Y₂PtSn₆ in Cmmm by ML-r²SCAN → predicted E_g 0.00 eV
Ti₃WN₆ in Ia3̄ by ML-r²SCAN → predicted E_g 0.46 eV
KCeF₅ in R3̄ by ML-r²SCAN → predicted E_g 3.15 eV
Na2S2O7 in Pnma by ML-r²SCAN → predicted E_g 6.37 eV
Nb₃Co₄Be₇Bi in Fm3̄m by ML-r²SCAN → predicted E_g 0.00 eV
Cu₅Ni₁₀Hg₃O₁₈ in P2₁/c by ML-r²SCAN+U → predicted E_g 0.90 eV
V₂CdAu₁₀ in Cm by ML-r²SCAN → predicted E_g 0.00 eV
Tb₂Ir₂Cu in Immm by ML-r²SCAN (remark: 4f levels left out) → predicted E_g 0.00 eV